These calculated values have been blurred a little, so none is exact.

The approximate dielectric-dependent hybrid + spin-orbit coupling functional places the hole barrier from the first layer into the second for β-Al1.25Ga0.75O3/β-Al0.25In0.25Ga1.5O3 on β-Al0.25Ga1.75O3(010) (remark: this method failed a lab check: barrier for holes) at -0.1 eV.
As for an InGaSb (87.5% In)/InSb heterostructure, coherently strained to (001)-oriented InSb (remark: a layer has next to no gap), the hole barrier from the first layer into the second with approximate HSE06 + spin-orbit coupling comes out at -0.12 eV.
Based on approximate HSE06 + spin-orbit coupling, the hole barrier from the first layer into the second for an AlAsP (25% P)/Zn0.0625Mg0.9375S0.5Se0.5 heterostructure, coherently strained to (110)-oriented In0.0625Al0.9375As is estimated at 1.8 eV.
The approximate HSE06 + spin-orbit coupling value of the hole barrier from the first layer into the second for Mg0.375Zn0.625O/Cd0.0625Zn0.9375O on ZnO(0001) (remark: this method failed a lab check: barrier for holes) is -0.4 eV.
Approximate HSE06 + spin-orbit coupling hole barrier from the first layer into the second for a GaAs/Al0.375Ga0.625As0.625P0.375 heterostructure, coherently strained to (110)-oriented GaAs: about 0.3 eV.
